Properties predicted by machine learning for real and hypothetical materials (not simulated directly).

Within ML-DFT (r2SCAN), the Fe64Si63As(111) surface [Pm-3m] is found to have a work function Φ of 4.80 eV.
Within ML-hybrid DFT (HSE06), MgPd2Sn2 [Pmmn] is found to have an estimated bandgap energy of 0.00 eV.